Neural-network predictions (not simulated directly)

Formula & Symmetry & Method & Remark & Result \\
\hline
TiVO4(NO3) & Pmmn & ML-r2SCAN+rVV10 & - & mean electron mass 2.71 electron masses \\
film of platinum diarsenide (100) on MgSe$_{2}$(100) & - & ML-r2SCAN+rVV10 & this method failed a lab check & work of separation 0.85 J/m² \\
monoclinic Pa$_{2}$Mn$_{2}$Si$_{3}$Os & Cm & ML-GGA-PBEsol & - & energy of formation -0.55 eV per atom \\
Ag$_{0.5}$Na$_{0.5}$SbO$_{3}$/potassium tantalate heterostructure, pseudomorphic on K$_{0.5}$Ag$_{0.5}$TaO$_{3}$(001) & - & an ML model of a dielectric-dependent hybrid + spin-orbit coupling & this method failed a lab check & electron barrier from the first layer into the second 1.72 eV \\
hexagonal samarium gadolinium iridium oxide (SmGdIr$_{2}$O$_{7}$) & P6$_{3}$mc & ML-r²SCAN & - & shear modulus 67 GPa \\
orthorhombic cobalt arsenide & Pca2$_{1}$ & ML-r²SCAN & - & estimated band gap 0.00 eV \\
orthorhombic AcSiAsO$_{2}$ & Cmcm & ML-r²SCAN & - & estimated band gap 1.21 eV \\
monoclinic Hf$_{8}$YCaC$_{3}$N$_{7}$ (1 0 0) surface & P2/m & ML-RPBE & - & adsorption energy of O by RPBE -0.51 eV \\